Machine-learning estimates, not calculations

## SiC (F-43m), As migration by the interstitial mechanism, 3C, charge +2
ML-predicted HSE06 results
migration barrier: 2.78 eV